Machine-learning estimates, not calculations

{"formula": "ThNi2(0001) on a Rb2PtS2(011) substrate", "xc": "estimated r²SCAN+rVV10", "remark": "this method failed a lab check: work of separation", "work per unit area to separate the interface into two free surfaces [J/m2]": 1.2}
{"formula": "nickel germanide (101) on a SrZnF4(112) substrate", "xc": "estimated r²SCAN+rVV10", "remark": "this method failed a lab check: work of separation", "work per unit area to separate the interface into two free surfaces [J/m2]": 0.78}
{"formula": "InGaSb2(100) [zincblende (110)] on a copper gallium sulfide (110) substrate", "xc": "estimated r²SCAN+rVV10", "work per unit area to separate the interface into two free surfaces [J/m2]": 0.52}
{"formula": "Cmcm V2B3(010) on Fd-3m ZnGa2O4(100)", "xc": "estimated r²SCAN+rVV10", "remark": "this method failed a lab check: work of separation", "work per unit area to separate the interface into two free surfaces [J/m2]": 3.5}
{"formula": "Pm-3m LaPd3(100) on Fm-3m YSe(100)", "xc": "estimated r²SCAN+rVV10", "work per unit area to separate the interface into two free surfaces [J/m2]": 2.57}
{"formula": "titanium hydride (101) on a LiZn(100) substrate", "xc": "estimated r²SCAN+rVV10", "work per unit area to separate the interface into two free surfaces [J/m2]": 1.38}
{"formula": "Pm-3m HfRu(110) on Cmc21 Bi2SiO5(100)", "xc": "estimated r²SCAN+rVV10", "remark": "this method failed a lab check: work of separation", "work per unit area to separate the interface into two free surfaces [J/m2]": 3.42}
{"formula": "Fm-3m NbC(100) on Fd-3m C(111)", "xc": "estimated r²SCAN+rVV10", "remark": "this method failed a lab check: work of separation", "work per unit area to separate the interface into two free surfaces [J/m2]": 3.85}
{"formula": "chrome carbide (001) on a 4H silicon carbide (10-10) substrate", "xc": "estimated r²SCAN+rVV10", "remark": "this method failed a lab check: work of separation", "work per unit area to separate the interface into two free surfaces [J/m2]": 3.64}
{"formula": "hafnium nitride (100) on a terbium arsenide (100) substrate", "xc": "estimated r²SCAN+rVV10", "work per unit area to separate the interface into two free surfaces [J/m2]": 1.36}
{"formula": "lithium niobite (0001) on a potassium tetrafluoroaluminate (102) substrate", "xc": "estimated r²SCAN+rVV10", "work per unit area to separate the interface into two free surfaces [J/m2]": 0.66}
{"formula": "trinickel silicide (100) on a trigonal germanium dioxide (10-11) substrate", "xc": "estimated r²SCAN+rVV10", "remark": "this method failed a lab check: work of separation", "work per unit area to separate the interface into two free surfaces [J/m2]": 2.6}
{"formula": "P21/m V2O5(001) on Fd-3m ZnRh2O4(100)", "xc": "estimated r²SCAN+rVV10", "work per unit area to separate the interface into two free surfaces [J/m2]": 0.83}
{"formula": "yttrium orthoaluminate (100) on a TbNiSb(110) substrate", "xc": "estimated r²SCAN+rVV10", "work per unit area to separate the interface into two free surfaces [J/m2]": 1.45}
{"formula": "R-3m B6P(01-12) on Pna21 MgSiN2(120)", "xc": "estimated r²SCAN+rVV10", "work per unit area to separate the interface into two free surfaces [J/m2]": 3.1}
{"formula": "P-3m1 SrZn2As2(10-11) on Pmmm KAuO2(010)", "xc": "estimated r²SCAN+rVV10", "work per unit area to separate the interface into two free surfaces [J/m2]": 0.21}
{"formula": "platinum(111)/Si-ended trivanadium silicide (111) interface", "xc": "estimated r²SCAN+rVV10", "remark": "this method has passed no lab check, and failed one on pairs that react", "reversible work per unit area to separate the interface into two free surfaces [J/m2]": 4.97}
{"formula": "LiPb(10-11) on a TbMg(100) substrate", "xc": "estimated r²SCAN+rVV10", "work per unit area to separate the interface into two free surfaces [J/m2]": 2.03}
{"formula": "C2/m CoGe(001) on I4/mmm TiAl3(001)", "xc": "estimated r²SCAN+rVV10", "work per unit area to separate the interface into two free surfaces [J/m2]": 4.32}
{"formula": "dinickel germanide (100) on a RbDyO2(10-14) substrate", "xc": "estimated r²SCAN+rVV10", "remark": "this method failed a lab check: work of separation", "work per unit area to separate the interface into two free surfaces [J/m2]": 1.32}
{"formula": "CaGeN2(110) on a TlErS2(0001) substrate", "xc": "estimated r²SCAN+rVV10", "work per unit area to separate the interface into two free surfaces [J/m2]": 0.39}
{"formula": "P4/nmm LaOF(101) on F-43m GaAs(111)A", "xc": "estimated r²SCAN+rVV10", "work per unit area to separate the interface into two free surfaces [J/m2]": 1.07}
{"formula": "P-6m2 WN(10-10) on Fm-3m Co(110)", "xc": "estimated r²SCAN+rVV10", "work per unit area to separate the interface into two free surfaces [J/m2]": 3.11}
{"formula": "iron(110)/Ti-ended Ti2AlC(0001) interface", "xc": "estimated r²SCAN+rVV10", "remark": "this method has passed no lab check, and failed one on pairs that react", "reversible work per unit area to separate the interface into two free surfaces [J/m2]": 4.76}